Surrogate-model predictions

Pm-3m PdCu3(111) on P-3m1 MgO2H2(0001) was studied in estimated r²SCAN+rVV10 (remark: this method failed a lab check: work of separation), where its work of separation equals 0.49 J/m².
Within estimated r²SCAN+rVV10, C-type Ho2O3 (110) with a cubic LiCl (100) overlayer is found to have a work of separation of 0.73 J/m².
Within estimated r²SCAN+rVV10, anti-ThCr2Si2-type Gd2BiO2 (001) with a cubic TiC (100) overlayer is found to have a work of separation of 2.6 J/m².
Within estimated r²SCAN+rVV10, cubic K2Pt (111) with an α-Ta (110) overlayer (remark: this method failed a lab check: work of separation) is found to have a work of separation of 2.01 J/m².
Within estimated r²SCAN+rVV10, cubic ScPt (111) with an α-Pt2Si (100) overlayer is found to have a work of separation of 3.16 J/m².
hexagonal MgB2 (10-11) with a hexagonal Cd (10-10) overlayer was studied in estimated r²SCAN+rVV10, where its work of separation equals 1.37 J/m².
Within estimated r²SCAN+rVV10, tetragonal MnGa (001) with a B2 HoRh (111) overlayer is found to have a work of separation of 3.51 J/m².
Im-3m W(110) on Fd-3m Pd13Te3(111) was studied in estimated r²SCAN+rVV10, where its work of separation equals 4.3 J/m².
orthorhombic TiSi (001) with a hexagonal Pd2Si (0001) overlayer was studied in estimated r²SCAN+rVV10, where its work of separation equals 3.05 J/m².
Within estimated r²SCAN+rVV10, Ca(001) on Mo-ended Mo3Si(001) (A15 structure) (remark: this method has passed no lab check, and failed one on pairs that react) is found to have a work of separation of 2.08 J/m².
cubic ZrMo2 (111) with a monoclinic Pt3Si (11-1) overlayer was studied in estimated r²SCAN+rVV10, where its work of separation equals 5.4 J/m².
Within estimated r²SCAN+rVV10, the interface between Ni (001) and TiO2 (110) (brookite structure) (remark: this method failed a lab check: a work of adhesion's change between two substrates) is found to have a work of separation of 1.58 J/m².
Within estimated r²SCAN+rVV10, hexagonal TaSi2 (10-10) with a trigonal Ta2C (0001) overlayer is found to have a work of separation of 4.41 J/m².
Within estimated r²SCAN+rVV10, cubic Fe (110) with a hcp Os (0001) overlayer is found to have a work of separation of 5.79 J/m².
Within estimated r²SCAN+rVV10, fcc Pt (100) with an orthorhombic V3B4 (110) overlayer is found to have a work of separation of 4.84 J/m².
Pm-3n W(100) on Fd-3m Bi2Ir2O7(100) was studied in estimated r²SCAN+rVV10, where its work of separation equals 4.72 J/m².
Within estimated r²SCAN+rVV10, monoclinic Cu2SnS3 (010) with a body-centered tetragonal In (110) overlayer (remark: this method failed a lab check: work of separation) is found to have a work of separation of 0.99 J/m².
Within estimated r²SCAN+rVV10, tetragonal ZnGa2Se4 (100) with a cubic GaP (100) overlayer is found to have a work of separation of 0.68 J/m².
Within estimated r²SCAN+rVV10, rhombohedral BiI3 (0001) with a trigonal Sb2Te (0001) overlayer (remark: this method failed a lab check: work of separation) is found to have a work of separation of 0.28 J/m².
MoSi2-type OsAl2 (110) with a pyrite-type PdSb2 (111) overlayer was studied in estimated r²SCAN+rVV10 (remark: this method failed a lab check: work of separation), where its work of separation equals 2.66 J/m².
Within estimated r²SCAN+rVV10, P6222 NbSi2(10-11) on P63/mmc Sr(10-10) is found to have a work of separation of 2.25 J/m².
B2 TbMg (110) with a CaCu5-type ThIr5 (0001) overlayer was studied in estimated r²SCAN+rVV10, where its work of separation equals 4.33 J/m².
Within estimated r²SCAN+rVV10, orthorhombic FeP2 (010) with an orthorhombic AlGaN2 (100) [wurtzite (11-20)] overlayer is found to have a work of separation of 2.19 J/m².
Within estimated r²SCAN+rVV10, R-3m CuAlO2(11-20) on P63/mmc BN(0001) is found to have a work of separation of 0.39 J/m².
Within estimated r²SCAN+rVV10, fcc Pd (100) with a NaCl-type ThSe (100) overlayer is found to have a work of separation of 3.58 J/m².
cubic Ar (111) with a cubic HoTl (100) overlayer was studied in estimated r²SCAN+rVV10 (remark: this method failed a lab check: work of separation), where its work of separation equals 0.19 J/m².
tetragonal Ag4SiO4 (111) with a hcp Lu (10-10) overlayer was studied in estimated r²SCAN+rVV10 (remark: this method failed a lab check: work of separation), where its work of separation equals 4.31 J/m².
Within estimated r²SCAN+rVV10, tetragonal Ga2Te5 (121) with a monoclinic HfTe3 (001) overlayer (remark: this method failed a lab check: work of separation) is found to have a work of separation of 0.26 J/m².
Within estimated r²SCAN+rVV10, I4/mmm Mn3Ga(001) on Cmce BaSiN2(010) (remark: this method failed a lab check: work of separation) is found to have a work of separation of 0.51 J/m².
Within estimated r²SCAN+rVV10, orthorhombic Ba3P4 (100) with a tetragonal Rb2CaH4 (001) overlayer is found to have a work of separation of 0.36 J/m².
Within estimated r²SCAN+rVV10, TiSi2 (021) [Cmcm] with a B2 HoMg (110) overlayer is found to have a work of separation of 2.69 J/m².
Within estimated r²SCAN+rVV10, orthorhombic Y3GaO6 (110) with a tetragonal ZrSiS (001) overlayer (remark: this method failed a lab check: work of separation) is found to have a work of separation of 0.68 J/m².